Task: estimate the ML-r2SCAN+U result for CeH2SiP2O6 (C2/m) (at 300 K).
Answer: heat-capacity-weighted relative anharmonic linewidth (% of phonon frequency) 2.29

Q: What does ML-r2SCAN+rVV10 give for orthorhombic SrCaMgAs₂ (Cmc2₁, no. 36) (calculated at 300 K)?
A: The heat-capacity-weighted relative anharmonic linewidth (% of phonon frequency) is 1.38.

Task: estimate the ML-r2SCAN meta-GGA result for rhombohedral RbSr₃Be₃(BO₃)₃F₄ (R3m, no. 160) (calculated at 300 K).
Answer: heat-capacity-weighted relative anharmonic linewidth (% of phonon frequency) 4.01

Task: estimate the ML-r2SCAN meta-GGA result for rhombohedral Ba₂AgAs (R3̄m, no. 166) (calculated at 300 K).
Answer: heat-capacity-weighted relative anharmonic linewidth (% of phonon frequency) 3.44

Q: What does ML-r2SCAN meta-GGA give for tetragonal Rb₃Sb₁₅PtS₂₅ (P4₂/m, no. 84) (calculated at 300 K)?
A: The heat-capacity-weighted relative anharmonic linewidth (% of phonon frequency) is 5.54.

Q: What does ML-r2SCAN+rVV10 give for orthorhombic MgGeSbAs (Fmmm, no. 69) (calculated at 300 K)?
A: The heat-capacity-weighted relative anharmonic linewidth (% of phonon frequency) is 1.42.

Q: What does ML-r2SCAN+U give for monoclinic CeH₂NP₂O₆ (C2/m, no. 12) (calculated at 300 K)?
A: The heat-capacity-weighted relative anharmonic linewidth (% of phonon frequency) is 3.43.

Q: What does ML-r2SCAN meta-GGA give for tetragonal NaLi₅O₃ (P4/nmm, no. 129) (calculated at 300 K)?
A: The heat-capacity-weighted relative anharmonic linewidth (% of phonon frequency) is 4.32.

Task: estimate the ML-r2SCAN+U result for K2Nb6VCl18 (R-3) (at 300 K).
Answer: heat-capacity-weighted relative anharmonic linewidth (% of phonon frequency) 2.75

Task: estimate the ML-r2SCAN meta-GGA result for orthorhombic Na₂BO₂(OH) (Pnma, no. 62) (calculated at 300 K).
Answer: heat-capacity-weighted relative anharmonic linewidth (% of phonon frequency) 5.98

Task: estimate the ML-r2SCAN meta-GGA result for rhombohedral CaTi(CO₃)₂ (R3̄, no. 148) (calculated at 300 K).
Answer: heat-capacity-weighted relative anharmonic linewidth (% of phonon frequency) 1.88

Q: What does ML-r2SCAN meta-GGA give for rhombohedral Fe₄In₆O₁₅ (R3, no. 146) (calculated at 300 K)?
A: The heat-capacity-weighted relative anharmonic linewidth (% of phonon frequency) is 2.33.

Task: estimate the ML-r2SCAN meta-GGA result for cubic MgBe₃O₄ (P4̄3m, no. 215) (calculated at 300 K).
Answer: heat-capacity-weighted relative anharmonic linewidth (% of phonon frequency) 0.57

Q: What does ML-r2SCAN+rVV10 give for Li2CdSnTe2Se2 (P-1) (at 300 K)?
A: The heat-capacity-weighted relative anharmonic linewidth (% of phonon frequency) is 1.85.

Q: What does ML-r2SCAN meta-GGA give for rhombohedral Ca₃TeO₆ (calcium orthotellurate) (R3̄, no. 148) (calculated at 300 K)?
A: The heat-capacity-weighted relative anharmonic linewidth (% of phonon frequency) is 1.38.

Q: What does ML-r2SCAN+U give for triclinic ZnNi₉O₁₀ (P1̄, no. 2) (calculated at 300 K)?
A: The heat-capacity-weighted relative anharmonic linewidth (% of phonon frequency) is 1.49.

Task: estimate the ML-r2SCAN meta-GGA result for trigonal TiPtUO₆ (P312, no. 149) (calculated at 300 K).
Answer: heat-capacity-weighted relative anharmonic linewidth (% of phonon frequency) 2.23

Task: estimate the ML-r2SCAN+rVV10 result for orthorhombic AgIn₃As₂Te₂ (Cmc2₁, no. 36) (calculated at 300 K).
Answer: heat-capacity-weighted relative anharmonic linewidth (% of phonon frequency) 3.12

Task: estimate the ML-r2SCAN meta-GGA result for BaMg2F8 (P42/m) (at 300 K).
Answer: heat-capacity-weighted relative anharmonic linewidth (% of phonon frequency) 4.00

Task: estimate the ML-r2SCAN meta-GGA result for Mg2Al2GeO7 (P21) (at 300 K).
Answer: heat-capacity-weighted relative anharmonic linewidth (% of phonon frequency) 1.54

Q: What does ML-r2SCAN meta-GGA give for SrPdTeO6 (P312) (at 300 K)?
A: The heat-capacity-weighted relative anharmonic linewidth (% of phonon frequency) is 0.83.

Q: What does ML-r2SCAN meta-GGA give for CaLaON (R3m) (at 300 K)?
A: The heat-capacity-weighted relative anharmonic linewidth (% of phonon frequency) is 4.11.

Q: What does ML-r2SCAN+U give for LaV2Zn2CuTe2O15 (Fdd2) (at 300 K)?
A: The heat-capacity-weighted relative anharmonic linewidth (% of phonon frequency) is 3.51.

Task: estimate the ML-r2SCAN meta-GGA result for monoclinic RaSiO₃ (P2₁, no. 4) (calculated at 300 K).
Answer: heat-capacity-weighted relative anharmonic linewidth (% of phonon frequency) 2.97